Wherever a method is named below, the value is a machine-learned estimate of what it would give, not a calculation or measurement. Some random noise has been added.

ML-r2SCAN meta-GGA | Mg at a site normally held by Si at the interface between Lu (hcp) and Si (100) (remark: an idealized interface) | interfacial dopant segregation energy | -2.83 eV
For the interface segregation energy (lowest-energy interface site minus semiconductor bulk site) of a single S atom replacing Si at an interface site in the Ni/Si (100) stack (remark: an idealized interface), ML-r2SCAN meta-GGA yields -2.2 eV.
In this work, the neutral-interstitial binding energy for a single C interstitial added to the vacancy-centred Be2V cluster in silicon-I at the ML-HSE06 hybrid DFT level is about 5.0 eV.
For the interfacial work of separation of a layer of Ni (111) on a substrate of RuO2 (100) with 7.2 atoms of F per square nanometre sandwiched between them (remark: not checked against measurements), ML-r2SCAN meta-GGA yields 2.0 J m⁻².
The ML-HSE06 hybrid DFT functional places the binding energy (positive if they attract) (between neutral defects) for an Y–Zn defect pair (Y_Ce–Zn_i) in ceria (cerium dioxide) at 1.47 eV.
This section concerns substitutional B next to B in an interstitial position in α-Ge, whose E_bind (neutral defects, energy released on pairing) in ML-HSE06 hybrid DFT is 1.97 eV.
This section concerns Al on Ca's site next to interstitial Nb in CaF2 (Fm-3m), whose pairing energy (positive = bound) for neutral pair from neutral constituents in ML-HSE06 hybrid DFT is 0.6 eV.
Method: ML-r2SCAN meta-GGA; property: interface segregation energy (lowest-energy interface site minus semiconductor bulk site); structure: Te on the Si sublattice at the YPb2/Si (111) interface (remark: an idealized interface); value: -1.73 eV.
In the ML-HSE06 hybrid DFT description of a monovacancy with one In and two N substituted in its first shell in Si-I (remark: all defects neutral), the total vacancy-dopant binding energy is 6.72 eV.
Density functional theory with ML-HSE06 hybrid DFT puts the attachment energy (one extra neutral interstitial joining a neutral cluster, positive if bound) for interstitial Li added to a vacant site bordered by three Ge in substitutional positions in silicon-I at 1.69 eV.
The segregation energy per dopant atom that ML-r2SCAN meta-GGA assigns to one Mo atom in an interstitial position at the interface of Re2P on Si (100) (remark: an idealized interface) is -2.4 eV.
Note that the ML-HSE06 hybrid DFT complex binding energy for neutral defects (positive = bound) for Au in an interstitial position neighboring Sb at a substitutional site in elemental silicon (Si) is about 0.8 eV.
Going by ML-HSE06 hybrid DFT, the binding energy (positive if they attract) (between neutral defects) for the (Ca$_{Zn}$–S$_{Se}$) defect complex in zinc-blende ZnSe should be about 0.7 eV.
Estimated binding energy (positive if they attract) (between neutral defects) for the (La_Mo + Pd_Mo) complex in molybdenite (molybdenum disulphide) (P63/mmc) (ML-HSE06 hybrid DFT): 0.8 eV.
In ML-HSE06 hybrid DFT, the total binding energy associated with a monovacancy with one Mg and three P substituted in its first shell in Ge (remark: all defects neutral) is about 5.8 eV.
